formula; symmetry; functional; result
Co6PdPt; Fm-3m; ML-r2SCAN; plasmonic quality −ε1/ε2 at 633 nm 0.47
Ca3Al2O5Br2; I4/mmm; ML-r2SCAN+rVV10 shifted to the HSE06 gap; efficiency of an ideal solar cell 0.5 μm thick by direct absorption 0.0 %